Every entry in this file is a machine-learned estimate of what the listed functional would return, not a calculated or measured result. Some random noise has been added.

Estimated HSE06 predicts the pair stabilization energy (energy saved by combining two neutral defects into a neutral complex) for Si (Fd-3m) containing a single Pt atom replacing Si and Al at an interstitial site as nearest neighbours to be 2.5 eV.
For a system consisting of a single Nb adatom immediately neighbouring one Fe atom in place of a host Te atom in monolayer MoTe2 (remark: all defects neutral), the estimated HSE06 pair binding energy is 2.15 eV.
For diamond with a single F interstitial sitting right next to Au on the C sublattice, we find the estimated HSE06 pair binding energy (energy of the isolated neutral defects minus that of the neutral pair) to be 2.1 eV.
Based on estimated r2SCAN+rVV10, the work of separation after relaxation for the Cu(001)-on-Mo2N(001) (anti-anatase structure) interface carrying 8.9e14 atoms/cm² of Mg (remark: this method has passed no lab check, and failed one on pairs that react) is estimated at about 2.4 J/m².
The value we adopt for the estimated r2SCAN work of separation (relaxed separated slabs minus the joined interface, per unit area, with the impurity on its preferred side) of V(110) on Zr-ended 211 MAX-type Zr2SnC(0001) with Mg at an areal density of 9.2 nm^-2 trapped beneath the film (remark: not checked against measurements) is 2.1 J/m².
At the estimated HSE06 level, the association energy (energy released on pairing, with all species neutral) for Ru at an interstitial site with the C_O substitutional defect as its nearest neighbour in HfSiO4 is 5.35 eV.
Evaluating the binding energy for substitutional P on the Si site and C substituting for Si side by side in SiGe, ordered as zinc blende (the real alloy is random) (remark: all defects neutral) with estimated HSE06 gives about 0.3 eV.
Modelling Se substituting for Si at the boundary between Si(001) and a film of Li (remark: an idealized interface) with estimated r2SCAN, one finds that the interfacial segregation energy (energy at the preferred interface site, taking the semiconductor interior as zero) is -5.0 eV.
For reference, the estimated HSE06 pair binding strength (energy by which the neutral pair lies below its separate neutral constituents) for the As-on-S substitution and a single Bi atom replacing S side by side in WS2 (P63/mmc) is 0.4 eV.
The segregation energy obtained with estimated r2SCAN for a single Li interstitial at the interface between Sc3RuC4 and Si(110) (remark: an idealized interface) is -1.2 eV.
The value we adopt for the estimated HSE06 defect-pair binding energy (all species neutral, positive for attraction) of Be occupying one Zr site adjacent to a vacancy left by a missing Hf atom in HfZrO4 (Pc) is 0.6 eV.
Estimated HSE06 predicts the binding energy (separated minus paired, all defects neutral) for the first-neighbour pair formed by the Mo interstitial and the P-on-C substitution in 4H-SiC to be 1.2 eV.
Turning to Ir(001) in contact with TiO2(100) (rutile structure) across an interface containing C at 2.5 atoms per nm² (remark: this method failed a lab check: a work of adhesion's change between two substrates), the estimated r2SCAN+rVV10 work of separation after relaxation amounts to about 0.67 J/m2.
Going by estimated r2SCAN, the interfacial segregation energy (energy at the preferred interface site, taking the semiconductor interior as zero) for In on the Si sublattice at an interface site in the amorphous Dy2O3/SiGe(001) stack (remark: an idealized interface; a learned potential made the glass) should be 0.0 eV.
For the binding energy (neutral pair relative to its separate neutral parts, positive if bound) for Na on the Sr sublattice as a nearest neighbour of a single La atom replacing Sr in tetragonal SrTiO3, the estimated HSE06 value is 3.48 eV.
